Machine-learning estimates, not calculations

Calculations on the cubic scandium trialuminide (100)/Cu3Au-type VIr3(110) interface with ML-estimated r2SCAN+rVV10 yield an ideal work of separation (W_sep) of 5.3 J m⁻².